Estimates from a network trained on simulations for real and hypothetical materials (not calculations)

With ML-DFT (r2SCAN), we obtain for glassy lanthanum niobium oxide (La₀.₅₄Nb₀.₄₆O₁.₉₆) (remark: a learned potential made the glass) a low-frequency dielectric constant of 23.
With an ML model of the study of a defect (r2SCAN, against HSE06's band edges), we obtain for the Al_Si defect in ordered MgSiAs₁.₅P₀.₅ in C2, #5 (remark: further charges may be stable) a defect formation energy E_f (E_F at midgap, most favorable chemical potentials) of 0.5 eV.
With ML-r2SCAN+rVV10 with HSE06 band edges, we obtain for gold(111) bonded to aluminum fluoride (101̄0) an n-SBH of 2.9 eV.
Calculations on the Li_Zn defect in BeZnSe₂ in I4̄2d, #122 with ML-r2SCAN with HSE06 band edges (remark: further charges may be stable) yield a (0/-) level relative to the valence band maximum of 0.2 eV.
Calculations on Fe₂CdO₄ in Cmc2₁, #36 with ML-hybrid DFT (HSE06) yield an electronic contribution to the dielectric constant of 4.6.
Calculations on Ge/Si0.5Ge0.5 on GaAs(001) with ML-HSE06 + SOC (remark: this method failed a lab check) yield a valence band lineup (Ge measured from Si₀.₅Ge₀.₅) of 0.4 eV.
With ML-r2SCAN+rVV10 with HSE06 band edges, we obtain for rhodium(III) oxide (100)/cesium dichloroiodide (011̄2) a valence band lineup (Rh₂O₃ measured from CsICl₂) of 0.6 eV.
Calculations on Na2Se2 in P63/mmc with ML-DFT (r2SCAN) yield a static dielectric constant of 8.
Calculations on CaI₂O₆ in P2₁/c, #14 with ML-DFT (r2SCAN) yield an electronic contribution to the dielectric constant of 3.4.
Calculations on Mo₄NbSc in F4̄3m, #216 with ML-DFT (r2SCAN) yield a bulk modulus B of 198 GPa.
With ML-DFT (r2SCAN), we obtain for the WSrN₂ (101̄1) surface in P6₃/mmc, #194 a surface energy γ of 1.1 J/m^2.
With ML-r2SCAN+rVV10, we obtain for CsCl₂F in R3m, #160 an effective mass (holes) of 4 m0.
With ML-r2SCAN with HSE06 band edges, we obtain for the Rh₃Se₈/gallium nitride (0001) interface (remark: this method failed a lab check) an n-SBH of 0.3 eV.
Calculations on the (001) surface of CuAu4Zn4 in I4/mmm with ML-DFT (r2SCAN) yield a surface energy γ of 1.0 J/m^2.
Calculations on the Bi₃OsTh₄ (111̄) surface in P2/c, #13 with ML-r2SCAN+rVV10 yield a surface energy γ of 1.0 J/m^2.
With ML-DFT (r2SCAN), we obtain for SrNbO3 in Imma a G of 77 GPa.
Calculations on BiNi₆In₃Mg₃Se in Ima2, #46 with ML-hybrid DFT (HSE06) yield an estimated band gap E_g of 0.0 eV.
With ML-r2SCAN with hybrid band edges, we obtain for a-Dy₀.₉Ta₀.₁O₀.₉₇N₀.₄₂ on gallium nitride (remark: a learned potential made the glass; this method failed a lab check; 4f levels left out) an electron barrier height of 1.0 eV.
Calculations on the GeSn (Sn content 3.125%)/InAlP (In content 12.5%) heterojunction grown on Al₀.₇₅Ga₀.₂₅P(001) with ML-HSE06 + SOC (remark: this method failed a lab check) yield a valence band lineup (Ge₀.₉₆₈₇₅Sn₀.₀₃₁₂₅ measured from In₀.₁₂₅Al₀.₈₇₅P) of 1.8 eV.
With ML-RPBE, we obtain for the fcc Pd (211) surface an E_ad of C using RPBE of 2.0 eV.
With ML-hybrid DFT (HSE06), we obtain for the Sb_Ge defect in ordered Ge₀.₃₁₂₅Si₀.₆₈₇₅ in P1, #1 (remark: further charges may be stable) a (+/0) level relative to the valence band maximum of 1.0 eV.
With ML-r2SCAN+rVV10, we obtain for the PtRhBa₄ (101̄) surface in C2/c, #15 a workfunction of 2.3 eV.
Calculations on Li₄C₂S₄N₂OF in Cmc2₁, #36 with ML-hybrid DFT (HSE06) yield an estimated band gap E_g of 2.1 eV.
With ML-DFT (r2SCAN), we obtain for amorphous Sb53Ga47 oxide (remark: a learned potential made the glass) a low-frequency dielectric constant of 13.